The numbers that follow are not calculations or measurements: all are machine-learned estimates of what the specified method would give. Some random noise has been added.

The ML-estimated HSE value of the E$_{b}$ (positive means attraction) for neutral defects for C on O's site next to interstitial O in theta-Al2O3 (C2/m) is 3.10 eV.
ML-estimated HSE puts the pair binding energy (isolated defects minus complex) for neutral pair from neutral constituents for the H_{O}-S_{O} associate in cubic O₃Y₂ at about 0.47 eV.
The ML-estimated HSE number for the E_bind (energy cost of separating the pair) for neutral defects of a complex of F on the S site and H on the S site in 2H-WS2 (P63/mmc, no. 194) is about 0.84 eV.
Going by ML-estimated HSE, the binding energy E_b for neutral pair from neutral constituents (isolated defects minus complex) for a vacancy of O next to Ru on La's site in rhombohedral LaAlO3 (R-3c) should be 2.0 eV.
If you need the relaxed separation work for silver (111) in contact with PtCoO2 (01-12) across an interface containing an amount of B equivalent to 0.92 ML (remark: not checked against measurements), ML-estimated r²SCAN gives 0.9 J m-2.
Estimated binding energy (positive if bound) for neutral defects for the complex formed by yttrium on a lattice site and silicon on a lattice site in diamond-cubic Ge (Fd$\bar{3}$m, #227) (ML-estimated HSE): 0.33 eV.
For a nearest-neighbor Ta_i–Bi_O pair in rutile germanium dioxide (P42/mnm, No. 136), the ML-estimated HSE binding energy (positive if they attract) (between neutral defects) is 0.3 eV.
Going by ML-estimated r²SCAN, the segregation energy per dopant atom for the H_i defect at the interface of amorphous B0.9Hf0.1O1.55 on silicon (100) (remark: an idealized interface; a learned potential made the glass) should be about -0.40 eV.
With the ML-estimated r²SCAN functional, the interface segregation energy (referenced to the dopant inside the semiconductor, negative if the best interface site attracts it) for the Al-on-Si substitution at an interface site in the chromium/silicon (111) stack (remark: an idealized interface) works out to -1.44 eV.
ML-estimated r²SCAN+rVV10 puts the relaxed film-substrate work of separation for the cobalt aluminide (110)-on-WSi-ended pentatungsten trisilicide (110) interface carrying P impurities at 1.0e15 cm⁻² (remark: this method has passed no lab check, and failed one on pairs that react) at about 2.4 J m-2.
ML-estimated r²SCAN segregation energy per dopant atom for interstitial Au where indium meets SiGe (100) (remark: an idealized interface): about -3.3 eV.
